formula; space group; functional; estimated band gap [eV]
orthorhombic Sn4Au4Ba3; #71; ML-DFT-r2SCAN; 0.00
trigonal Ti4Sc8Cs3O8P8; #143; ML-r²SCAN+rVV10; 0.00